* amorphous SiO₂/HfO₂ with a mixed-oxide dipole layer (75% Tl, 25% W): ML-r2SCAN meta-GGA (remark: a learned potential made the glass; this method failed a lab check; the HfO2 is largely crystalline) threshold voltage shift -0.984 V